Surrogate-model predictions (not first-principles results).

zinc metatitanate (10−14) (ilmenite structure) with an iridium(001) overlayer / ML-r²SCAN+rVV10 (remark: this method failed a lab check) / work of separation W_sep: 1.66 J m⁻²